Estimates, from a fitted model

# ML-estimated modulus of compression [GPa]; ML-estimated formation enthalpy [eV/atom]; ML-estimated volume per atom [Å³]
Sm1.83Bi0.17Ir2O7: 197 -2.2 12.48
Fe5Sn2: 105 0.00 14.25
Y2O2Te: 88 -3.3 19.02
P-3 GdRb3P2O8: 52 -2.9 16.07
Ag3As: 86 0.03 17.70
Fe2.6325Cr0.2925Ca0.081Mg0.069Al1.9Si3O12: 179 -2.8 9.64
Eu3Sn2Sb6: 41.6 -0.72 29.7
BaSn6: 39.3 -0.34 29.6